# ML estimates

We ran ML-r2SCAN meta-GGA on BaCa3Ge2 (Pmc21) (at 300 K) and found that its phonon frequency below which 90% of the heat is carried is 123 cm^-1. When NiO5SiSn (C2/c) (evaluated at temperature T = 300 K) is calculated with ML-r2SCAN meta-GGA, the phonon frequency below which 90% of the heat is carried is 176 cm^-1. We ran ML-r2SCAN meta-GGA on SiAg4Ge3As2S6 (P21/c) (at 300 K) and found that its phonon frequency below which 90% of the heat is carried is 131 cm^-1. When CdBe3O4 (Pmn21) (at 300 K) is calculated with ML-r2SCAN meta-GGA, the phonon frequency below which 90% of the heat is carried is 394 cm^-1. When Lu2O2(CN2) (P-3m1) (at 300 K) is calculated with ML-r2SCAN meta-GGA, the phonon frequency below which 90% of the heat is carried is 166 cm^-1. When Ba2Ga2MgP4 (C2/m) (evaluated at temperature T = 300 K) is calculated with ML-r2SCAN meta-GGA, the phonon frequency below which 90% of the heat is carried is 153 cm^-1. When Ni3Al4O9 (Cm) (at 300 K) is calculated with ML-r2SCAN meta-GGA, the phonon frequency below which 90% of the heat is carried is 217 cm^-1. We ran ML-r2SCAN+U on Gd2O6W (P212121) (evaluated at temperature T = 300 K) and found that its phonon frequency below which 90% of the heat is carried is 98 cm^-1. We ran ML-r2SCAN meta-GGA on CaF8La2 (C2/m) (evaluated at temperature T = 300 K) and found that its phonon frequency below which 90% of the heat is carried is 198 cm^-1. When Mn3O6Te (R-3) (evaluated at temperature T = 300 K) is calculated with ML-r2SCAN+U, the phonon frequency below which 90% of the heat is carried is 150 cm^-1. When Cs2VCl4F2 (C2/m) (at 300 K) is calculated with ML-r2SCAN+U, the phonon frequency below which 90% of the heat is carried is 109 cm^-1. When Al2Cu2OTe3 (Pmmm) (evaluated at temperature T = 300 K) is calculated with ML-r2SCAN+rVV10, the phonon frequency below which 90% of the heat is carried is 128 cm^-1.